Task: estimate the ML-TASK result for Al2 Fe2 Ir3 Nb3 Si1 (space group P2_1).
Answer: predicted band gap 0.33 eV

Task: estimate the ML-r2SCAN result for Li6 Na2 Pt1 S6 (space group R-3).
Answer: predicted band gap 1.79 eV